Rough figures, taken from calculations and perturbed at random

{"formula": "α-Al2O3", "case": "nitrogen at an oxygen site", "xc": "approximate HSE06", "+3/+2 thermodynamic level below the CBM [eV]": 7.41}
{"formula": "monoclinic HfO2", "case": "S in place of one O atom beside substitutional Lu on the Hf sublattice", "xc": "approximate HSE06", "remark": "a level of Lu_Hf–S_O may be missing", "energy lowering upon pairing, Lu_Hf(-1) + S_O(+2) → Lu_Hf–S_O(+1) [eV]": 1.38}
{"formula": "monoclinic ZrO2", "sg": "P21/c", "case": "Ta on Zr's site next to a vacancy of Zr", "xc": "approximate HSE06", "remark": "the host may rearrange around Ta_Zr–v_Zr(0)", "position of the 0/-3 level above the VBM [eV]": 1.54}